Estimates, from a fitted model

The ML-estimated hardness of Ge0.72Si0.28, for what it's worth, is 908 HV.

The ML-estimated formation enthalpy of Rb3FeF6, for what it's worth, is -2.88 eV/atom.

The ML-estimated fundamental band gap of CsPbBr2Cl, for what it's worth, is 2.58 electron-volts.

The ML-estimated fundamental band gap of Gd0.8Tb0.2FeSe3, for what it's worth, is 0.35 electron-volts.

The ML-estimated fundamental band gap of KGaZn2O4, for what it's worth, is 3.86 electron-volts.

The ML-estimated fundamental band gap of Ba8Bi10La12O41, for what it's worth, is 2.71 electron-volts.

The ML-estimated fundamental band gap of Tl6Ag(WO5)2, for what it's worth, is 3.01 electron-volts.

The ML-estimated bulk modulus of HfP3Ta, for what it's worth, is 167 GPa.

The ML-estimated fundamental band gap of PbTe0.95Ag0.05, for what it's worth, is 0.33 electron-volts.

The ML-estimated formation enthalpy of NaSr2Zn5N5, for what it's worth, is -0.46 eV/atom.

The ML-estimated fundamental band gap of Hf0.9Pt0.1I4, for what it's worth, is 1.06 electron-volts.

The ML-estimated low-frequency dielectric constant of Sm3WCl9O12, for what it's worth, is 8.1.

The ML-estimated fundamental band gap of Cd0.88Hg0.12S, for what it's worth, is 2.13 electron-volts.

The ML-estimated thermal conductivity λ of K2WS4, for what it's worth, is 0.92 W/mK.

The ML-estimated atomic volume Ω of Cs2KInF6 [Fm-3m, #225], for what it's worth, is 19.52 Å³.

The ML-estimated fundamental band gap of LiNb3(SeO6)2, for what it's worth, is 3.30 electron-volts.